Cs3Sr2CdSb3(010) (P21), from the bulk band edges | ML-r2SCAN+rVV10 | E_vac − E_VBM 2.26 eV